Estimated by a model fitted to DFT

alpha-quartz SiO2 [P3221], complex of an interstitial Cu atom and the P-on-Si substitution at nearest-neighbour separation
functional: ML-predicted HSE06
complex binding energy for total charge 0: 2.72 eV

diamond, S interstitial in charge state -2
functional: ML-r2SCAN
migration barrier: 4.28 eV

beta-Ga2O3, In on Ga's site next to Nb on Ga's site
functional: ML-predicted HSE06
pair binding energy at total charge +2: 0.05 eV

wurtzite GaN, vacancy on the Ga site beside a Nb_Ga substitution
functional: ML-HSE06
binding energy (positive if they attract) (Fermi level at the conduction band's bottom): 1.73 eV

baddeleyite-type HfO2, Mn_Hf-Ta_Hf complex
functional: ML-HSE06
binding energy (attraction positive) for Mn_Hf(-3) + Ta_Hf(0) → Mn_Hf–Ta_Hf(-3): 0.29 eV

silicon, Ag on Si's site next to Te on Si's site
functional: ML-estimated HSE06
binding energy (positive if they attract) (between neutral defects): 2.28 eV

Hf0.5Zr0.5O2 in hafnia's polar orthorhombic form, with Hf and Zr in alternate (001) planes, B replacing a Hf atom paired with a vacant O site
functional: ML-predicted HSE06
binding energy in the neutral charge state: 3.82 eV

quartz-type GeO2, Sc on Ge's site next to interstitial F
functional: ML-predicted HSE06
defect-pair binding energy for Sc_Ge(-1) + F_i(-1) → Sc_Ge–F_i(-2): -0.16 eV

4H-SiC, nearest-neighbor pair of a Si vacancy and a P_C substitution
functional: surrogate HSE06
complex binding energy, P_C(+1) + v_Si(-3) → P_C–v_Si(-2): 3.43 eV

InGaZnO4 [P2/m], Al_Ga-Ca_Zn complex, an ordered alloy
functional: ML-predicted HSE06
binding energy for E_F pinned at mid-gap: 0.01 eV

wurtzite ZnO [P63mc], H interstitial in the first coordination shell of the Co interstitial
functional: ML-estimated HSE06
remark: shallow levels aren't counted
+2/0 thermodynamic level (from VBM): 2.53 eV

monoclinic ZrO2 [P21/c], Nb on the Zr site paired with a Co_i interstitial
functional: ML-predicted HSE06
remark: shallow levels aren't counted
+4/+3 thermodynamic level below the CBM: 4.1 eV